Estimates for ideal, clean interfaces

hexagonal MoC(10$\bar{1}$0) on a tetragonal CuGaTe$_{2}$(110) substrate by ML-estimated r2SCAN+rVV10 (remark: this method failed a lab check: work of separation) → work of separation 1.37 J/m²
hexagonal Cr$_{2}$AlC(0001) on a cubic YPd$_{3}$(111) substrate by ML-estimated r2SCAN+rVV10 → work of separation 4.28 J/m²
tetragonal MoSi$_{2}$(110) on a hexagonal SrPd$_{5}$(0001) substrate by ML-estimated r2SCAN+rVV10 → work of separation 4.05 J/m²
orthorhombic NiSi(011) on a hexagonal Lu(10$\bar{1}$0) substrate by ML-estimated r2SCAN+rVV10 → work of separation 3.8 J/m²
hexagonal Ti$_{3}$Se$_{4}$(11$\bar{2}$0) on a cubic Ti$_{3}$AlN(110) substrate by ML-estimated r2SCAN+rVV10 → work of separation 2.14 J/m²
cubic ScRh$_{3}$(110) on a monoclinic LaTaO$_{4}$(001) substrate by ML-estimated r2SCAN+rVV10 (remark: this method failed a lab check: work of separation) → work of separation 1.95 J/m²
tetragonal ZrH$_{2}$(101) on a hexagonal BeO(10$\bar{1}$0) substrate by ML-estimated r2SCAN+rVV10 (remark: this method failed a lab check: work of separation) → work of separation 0.89 J/m²
Fm-3m CaTe(100) on Fd-3m ZnAl2S4(100) by ML-estimated r2SCAN+rVV10 → work of separation 0.3 J/m²
hexagonal Ru(10$\bar{1}$0) on a hexagonal Hf$_{5}$Ge$_{3}$(10$\bar{1}$1) substrate by ML-estimated r2SCAN+rVV10 → work of separation 5.01 J/m²
hexagonal Ru(0001) on a cubic V(100) substrate by ML-estimated r2SCAN+rVV10 → work of separation 5.25 J/m²
hexagonal PbI$_{2}$(0001) on a tetragonal BiOCl(001) substrate by ML-estimated r2SCAN+rVV10 → work of separation 0.2 J/m²
cubic LaTe(100) on an orthorhombic P(010) substrate by ML-estimated r2SCAN+rVV10 (remark: this method failed a lab check: work of separation) → work of separation 1.1 J/m²